Output of a DFT surrogate (not calculations):

Task: estimate the ML-r2SCAN+rVV10 result for a (100) slab of CaTe2F10 (C2/c).
Answer: surface energy 0.3 J/m²

Q: What does ML-r2SCAN+rVV10 give for Li2In2As (P-3m1)?
A: The plasma frequency is 4.9 eV.